Estimated by a model fitted to DFT

According to ML-estimated HSE06, F at an interstitial site adjacent to As on the Al sublattice in rhombohedral perovskite LaAlO3 has a E_B (neutral) of 2.7 eV.
According to ML-HSE06, the first-neighbour pair formed by the P-on-Hf substitution and the Fe_Hf substitutional defect in monoclinic HfO2 (space group P21/c) (remark: shallow levels aren't counted) has a transition level above valence band (-3/-5) of 5.46 eV.
At the surrogate r2SCAN level, vanadium migration by the interstitial mechanism in InP (space group F-43m) (zinc-blende, charge +2) shows a migration barrier of 1.4 eV.
At the estimated HSE06 level, Mg on Mo's site next to Sn on Mo's site in 2H-MoS2 (space group P63/mmc) shows an energy lowering upon pairing, Mg_Mo(-1) + Sn_Mo(-1) → Mg_Mo–Sn_Mo(-2) of 0.51 eV.
At the estimated r2SCAN level, C on interstitial sites carrying total charge +2 in monoclinic ZrO2 shows a migration barrier of 1.31 eV.
According to surrogate HSE06, Hf at a Ge site paired with a Fe_i interstitial in α-quartz GeO2 has a charge-neutral pair binding energy of 0.33 eV.
At the ML-estimated HSE06 level, the Ni interstitial directly beside substitutional Hf on the Al site in corundum (Al2O3) shows a complex binding energy, Hf_Al(-1) + Ni_i(0) → Hf_Al–Ni_i(-1) of 1.44 eV.
According to estimated r2SCAN, mobile interstitial I in the +1 charge state in Si2N2O (orthorhombic) has a migration energy of 0.76 eV.
According to surrogate HSE06, the first-neighbour pair formed by a single Mn interstitial and one Mn atom in an interstitial position in 4H-SiC (remark: shallow levels aren't counted) has a transition level above valence band (+2/+1) of 1.75 eV.
According to surrogate HSE06, Sr on the Ga sublattice directly beside La on the Ga sublattice in wurtzite GaN (space group P63mc) (remark: shallow levels aren't counted) has a thermodynamic +1/0 level above the valence band of 0.38 eV.
At the surrogate HSE06 level, substitutional Mo on the Si sublattice beside C at a Hf site in zircon-type HfSiO4 shows a complex binding energy for total charge +1 of 1.26 eV.
According to ML-estimated HSE06, the As_O-Nb_Zn complex in crystalline InGaZnO4, with Ga and Zn ordered in rows has a binding energy (positive if they attract) (Fermi level at the valence band's top) of -2.94 eV.